# Neural-network predictions for real and hypothetical materials (not first-principles results)

When hexagonal Be (10-10)/cubic SrTe (100) is calculated with ML-r²SCAN+rVV10 (remark: this method failed a lab check), the ideal work of separation is 0.76 J m⁻².

We ran ML-r²SCAN+rVV10 on tetragonal Hf2Ge (211)/cubic Au (111) (remark: this method failed a lab check) and found that its ideal work of separation is 3.15 J m⁻².

We ran ML-r²SCAN+rVV10 on cubic Bi4Ge3O12 (100)/cubic NbN (100) (remark: this method failed a lab check) and found that its ideal work of separation is 1.60 J m⁻².

When hexagonal Sr (0001)/cubic PrCd (111) is calculated with ML-r²SCAN+rVV10 (remark: this method failed a lab check), the ideal work of separation is 1.34 J m⁻².

When orthorhombic LaOS (201)/cubic In2O3 (110) is calculated with ML-r²SCAN+rVV10 (remark: this method failed a lab check), the ideal work of separation is 1.38 J m⁻².

We ran ML-r²SCAN+rVV10 on orthorhombic AuSn4 (010)/tetragonal LaOBr (001) (remark: this method failed a lab check) and found that its ideal work of separation is 0.25 J m⁻².

When cubic NbRuSb (110)/cubic Ge (100) is calculated with ML-r²SCAN+rVV10 (remark: this method failed a lab check), the ideal work of separation is 2.24 J m⁻².

When cubic NaBr (100)/tetragonal CsAgO (110) is calculated with ML-r²SCAN+rVV10 (remark: this method failed a lab check), the ideal work of separation is 0.27 J m⁻².

We ran ML-r²SCAN+rVV10 on P6/mmm TiB2(0001) on P4mm BaTiO3(100) (remark: this method failed a lab check) and found that its ideal work of separation is 3.28 J m⁻².

We ran ML-r²SCAN+rVV10 on cubic ThTe (110)/TaV (103) [I4_1md] (remark: this method failed a lab check) and found that its ideal work of separation is 2.67 J m⁻².

When cubic VH2 (110)/cubic LaAlO3 (110) is calculated with ML-r²SCAN+rVV10 (remark: this method failed a lab check), the ideal work of separation is 1.65 J m⁻².

When orthorhombic Ta5B6 (010)/rhombohedral Ge4As2Te7 (0001) is calculated with ML-r²SCAN+rVV10 (remark: this method failed a lab check), the ideal work of separation is 1.62 J m⁻².